Approximate values: calculated results with some random noise added.

Next is the Hf–Si complex (Hf_{Si}–Si_{N}) in beta-N4Si3 (P6_3/m), where approximate r²SCAN puts the Eb (Hf_{Si}^{×} + Si_{N}^{×} -> (Hf_{Si}-Si_{N})^{×}, energy cost of separating the pair) at 0.46 eV.
Property: Eb (Sc_{Mg}^{•} + H_{i}′ -> (Sc_{Mg}-H_{i})^{×}, energy cost of separating the pair); system: Sc on Mg's site next to interstitial H in MgO (Fm-3m); approximate HSE06 value: about 1.34 eV.
The predicted Eb (Fermi level at the conduction band minimum, energy cost of separating the pair) for the Mg–H complex (Mg_{In}–H_{i}) in InP, using approximate HSE06, is 0.84 eV.
Approximate HSE06 | the La–Ti complex (La_{Al}–Ti_{Al}) in α-Al2O3 (R-3c) | Eb (La_{Al}^{••} + Ti_{Al}^{•} -> (La_{Al}-Ti_{Al})^{•••}, energy cost of separating the pair) | -0.23 eV
Using approximate r²SCAN, we find that the Eb (O_{N}^{•} + V_{Ga}′′′ -> (O_{N}-V_{Ga})′′, energy cost of separating the pair) for the O–vacancy complex (O_{N}–V_{Ga}) in GaN is 2.66 eV.
For the Mg–vacancy complex (Mg_{Al}–V_{O}) in rhombohedral perovskite AlLaO3, we find the approximate HSE06 Eb (Fermi level in the middle of the gap, energy cost of separating the pair) to be 0.75 eV.
Approximate r²SCAN puts the Eb (C_{O}′′ + La_{Hf}′ -> (C_{O}-La_{Hf})′′′, energy cost of separating the pair) for the C–La complex (C_{O}–La_{Hf}) in monoclinic HfO2 at about -1.0 eV.
For the H–H complex (H_{i}–H_{i}) in cubic O3Y2 (Ia-3), the approximate HSE06 Eb (Fermi level at the conduction band minimum, energy cost of separating the pair) is about -0.6 eV.
With approximate HSE06, the Eb (Fermi level at the host's own trapped hole's level, energy cost of separating the pair) for the Ge–F complex (Ge_{In}–F_{i}) in bixbyite In2O3 (Ia-3) (remark: Ge_In–F_i can rearrange into a lower defect; F_i(+1) can rearrange into a lower defect; F_i can rearrange into a lower defect) is 0.07 eV.
According to approximate PBE0, the Eb (Mg_{Al}′ + V_{Al}′ -> (Mg_{Al}-V_{Al})′′, energy cost of separating the pair) for the Mg–vacancy complex (Mg_{Al}–V_{Al}) in theta-Al2O3 (remark: Mg_Al–v_Al can rearrange into a lower defect) equals about -0.62 eV.
For the Cu–In complex (Cu_{Ga}–In_{Ga}) in AsGa, the approximate HSE06 Eb (Fermi level in the middle of the gap, energy cost of separating the pair) is about -0.02 eV.
The Eb (Li_{Ga}^{×} + Mn_{Ga}^{•} -> (Li_{Ga}-Mn_{Ga})^{•}, energy cost of separating the pair) obtained with approximate HSE06 for Li on Ga's site next to Mn on Ga's site in wurtzite GaN (P63mc) is 0.91 eV.
The approximate PBE0 prediction for the Eb (Hf_{In}^{•} + Zn_{Ga}′ -> (Hf_{In}-Zn_{Ga})^{×}, energy cost of separating the pair) of the Hf–Zn complex (Hf_{In}–Zn_{Ga}) in GaInO4Zn (P2/m, ordered alloy) is 0.65 eV.
The approximate r²SCAN prediction for the Eb (Ca_{Ga}^{×} + V_{N}^{••} -> (Ca_{Ga}-V_{N})^{••}, energy cost of separating the pair) of the Ca–vacancy complex (Ca_{Ga}–V_{N}) in GaN is 2.28 eV.
Property: Eb (V_{Zn}^{×} + H_{i}^{•} -> (V_{Zn}-H_{i})^{•}, energy cost of separating the pair); system: the vacancy–H complex (V_{Zn}–H_{i}) in cubic SZn (remark: the host may rearrange around v_Zn–H_i(+1)); approximate HSE06 value: about 1.53 eV.
We report the approximate r²SCAN Eb (C_{As}′ + Si_{Ga}^{•} -> (C_{As}-Si_{Ga})^{×}, energy cost of separating the pair) for the C–Si complex (C_{As}–Si_{Ga}) in CuAu-I ordered In0.5Ga0.5As (ordered alloy) (remark: C_As–Si_Ga(0) can rearrange into a lower defect) as about 0.5 eV.
The approximate HSE06 number for the Eb (Fermi level at the valence band maximum, energy cost of separating the pair) of the vacancy–H complex (V_{Al}–H_{i}) in alpha-Al2O3 (R-3c) (remark: the host may rearrange around v_Al–H_i(+2); v_Al(+3) can rearrange into a lower defect; the host may rearrange around v_Al(+3); v_Al can rearrange into a lower defect) is about 0.56 eV.
[approximate HSE06] The Eb (La_{Hf}′ + N_{O}^{•} -> (La_{Hf}-N_{O})^{×}, energy cost of separating the pair) for the La–N complex (La_{Hf}–N_{O}) in zircon-type HfO4Si is about 0.91 eV.
